{"compound": "LiK2AsO4", "space_group": "P21, #4", "method": "ML-DFT-r2SCAN", "predicted band gap E_g [eV]": 4.76}